These calculated values have been blurred a little, so none is exact

At the approximate HSE06 level, an As–N defect pair (AsSi–NO) in alpha-quartz SiO₂ (P3₂21, no. 154) (remark: the host may rearrange around As_Si–N_O(-2)) shows a pair binding energy (positive = bound) for (As_Si-N_O)[2-] formed from As_Si[1-] + N_O[1-] of -0.39 eV. According to approximate HSE06, a N–Y defect pair (NO–YGe) in quartz-type GeO₂ (remark: N_O–Y_Ge can rearrange into a lower defect; the host may rearrange around N_O–Y_Ge(+1); Y_Ge can rearrange into a lower defect) has a pair binding energy (positive = bound) for Fermi level in the middle of the gap of 0.38 eV. At the approximate HSE06 level, Sc on Zr's site next to interstitial H in monoclinic ZrO2 (P21/c) shows a transition level ε(1+/0) measured from the VBM of 0.69 eV. At the approximate HSE06 level, a N–Sb defect pair (NSi–SbSi) in Si shows a pair binding energy (positive = bound) for neutral defects of 1 eV. At the approximate HSE06 level, a Li–Na defect pair (LiMg–NaMg) in MgO shows a transition level ε(0/1-) measured from the VBM of 0.7 eV. According to approximate HSE06, C on N's site next to N on O's site in Si2N2O (Cmc21) has a pair binding energy (positive = bound) for (C_N-N_O)[0] formed from C_N[0] + N_O[0] of 0.15 eV. According to approximate r2SCAN, interstitial Pd diffusion in AlN (neutral charge state) has a barrier to migration along the (0 0 1) plane of 1.12 eV. According to approximate HSE06, a substitutional P atom (PC) in diamond (C) has a transition level ε(1+/0) measured from the VBM of 4.46 eV. According to approximate HSE06, P on Si's site next to P on Si's site in ZrSiO4 (I41/amd) (remark: some electrons of P_Si–P_Si(-4) may be the host's own; P_Si–P_Si(-4) may not be converged) has a transition level ε(2-/4-) measured from the VBM of 6.18 eV. At the approximate r2SCAN level, Sb migration by the interstitial mechanism in In2O3 (Ia-3) (bixbyite, charge +3) (remark: In r2SCAN a form with the displaced host atom further from the guest, or the host further rearranged, lies up to 0.4 eV below the lowest compact form) shows an energy barrier for three-dimensional migration of 1.34 eV. At the approximate HSE06 level, an Y–Y defect pair (YTi–YTi) in anatase TiO₂ shows a pair binding energy (positive = bound) for (Y_Ti-Y_Ti)[2-] formed from Y_Ti[1-] + Y_Ti[1-] of 0.14 eV. At the approximate HSE06 level, a Be–Te defect pair (BeGa–TeAs) in CuAu-I ordered In₀.₅Ga₀.₅As (compositionally ordered alloy) shows a pair binding energy (positive = bound) for (Be_Ga-Te_As)[0] formed from Be_Ga[1-] + Te_As[1+] of 0.63 eV.